These calculated values have been blurred a little, so none is exact

approximate DFT-HSE06 run on wurtzite GaN in P63mc, C_{Ga}–S_{N} pair (remark: the host may rearrange around C_Ga–S_N(0)) finished: binding energy (positive if they attract) (between neutral defects) = 1.77 eV
approximate DFT-HSE06 run on HfO2 in Pca21, C_{O}–Ta_{Hf} pair (remark: C_O–Ta_Hf(+7) may not be converged; the host may rearrange around C_O(+6); C_O(+6) may not be converged) finished: binding energy (positive if they attract) (C_O(+6) + Ta_Hf(+1) → C_O–Ta_Hf(+7)) = -1.47 eV
approximate DFT-HSE06 run on zinc-blende GaAs in F-43m, S on As's site next to Si on Ga's site finished: binding energy (positive if they attract) (S_As(+1) + Si_Ga(+1) + e⁻ → S_As–Si_Ga(+1)) = -0.17 eV
approximate DFT-HSE06 run on 4H-SiC, B_{C}–B_{Si} pair finished: binding energy (positive if they attract) (Fermi level at mid-gap) = -0.7 eV
approximate DFT-HSE06 run on diamond cubic Si in Fd-3m, Zn_{Si}–Zn_{Si} pair finished: binding energy (positive if they attract) (Zn_Si(0) + Zn_Si(+1) → Zn_Si–Zn_Si(+1)) = 1.54 eV
approximate DFT-HSE06 run on monoclinic Ga2O3, Zn_{Ga}–H_{i} pair finished: binding energy (positive if they attract) (between neutral defects) = 4.04 eV
approximate DFT-HSE06 run on wurtzite AlN, Mg_{Al}–V_{N} pair finished: binding energy (positive if they attract) (Mg_Al(-1) + v_N(+2) → Mg_Al–v_N(+1)) = 1.66 eV